Machine-learning estimates for materials that may not exist (not simulated directly)

Sr0.5Ca0.5Zr0.5Ti0.5O3/NaTaO3 on KTaO3(001) by an ML model of a dielectric-dependent hybrid+SOC (remark: this method failed a lab check) => conduction-band offset (second layer minus the first layer) -0.5 eV
β-(InxGa1−x)2O3 (x = 0.125)/β-AlGaO3 heterojunction on β-Al0.5In0.25Ga1.25O3(−201) by an ML model of a dielectric-dependent hybrid+SOC (remark: this method failed a lab check) => conduction-band offset (second layer minus the first layer) 0.8 eV
PbTiO3/CaHfxSn1−xO3 (x = 0.5) heterojunction on K0.5Ag0.5Ta0.25Nb0.75O3(001) by an ML model of a dielectric-dependent hybrid+SOC (remark: this method failed a lab check) => conduction-band offset (second layer minus the first layer) 2.7 eV
BaxCa1−xHfO3 (x = 0.5)/NaSbO3 heterojunction on La0.5Y0.5ScO3(001) by an ML model of a dielectric-dependent hybrid+SOC (remark: this method failed a lab check) => conduction-band offset (second layer minus the first layer) -3.3 eV
SrSnxTi1−xO3 (x = 0.25)/SrTiO3 heterojunction on CaSnO3(001) by an ML model of a dielectric-dependent hybrid+SOC (remark: this method failed a lab check) => conduction-band offset (second layer minus the first layer) 0.0 eV
β-(InxGa1−x)2O3 (x = 0.125)/β-Al1.25In0.25Ga0.5O3 heterojunction on β-Ga2O3(010) by an ML model of a dielectric-dependent hybrid+SOC (remark: this method failed a lab check) => conduction-band offset (second layer minus the first layer) 1.0 eV
KTaO3/CaZrxGe1−xO3 (x = 0.5) heterojunction on SrZr0.75Sn0.25O3(001) by an ML model of a dielectric-dependent hybrid+SOC (remark: this method failed a lab check) => conduction-band offset (second layer minus the first layer) 2.0 eV
SrZr0.25Sn0.75O3/Ba0.5Ca0.5Hf0.75Ge0.25O3 on SrZrO3(001) by an ML model of a dielectric-dependent hybrid+SOC (remark: this method failed a lab check) => conduction-band offset (second layer minus the first layer) 1.1 eV